ML-r²SCAN+rVV10 with HSE06 band edges predicts that a hexagonal Ba4Ta2O9 (0001)/cubic ZrO2 (111) junction has a valence offset (film less substrate) of 3.5 eV.
ML-r²SCAN+rVV10 with HSE06 band edges predicts that I41/amd BaCu2O2(001) on R-3m CdCN2(01-12) has a valence offset (film less substrate) of 0.7 eV.